Estimates, from a fitted model

# ML-estimated Debye temperature Θ_D [kelvin]
Mo5P1.51B1.49 is 475
strontium orthogermanate (Sr2GeO4) is 401
BSnMo is 408
TbCd2Cu4 (I4/mmm) is 268
Pr3Mg3Re3Ni7Rh3 is 262
CsOs2As2 is 203
SmCu1.4In0.6 is 251
CeHg3 is 136
Ti3Al0.2Ga0.8 is 437
Pr3AlP4 is 338
Mo0.5Re0.5 is 378
Gd2V3O10 is 398
Sr2CuTe0.89W0.11O6 is 393
ZrTiNbVAg is 274
Fe2Hf0.57Nb0.43 is 405
HoSn2Pt is 223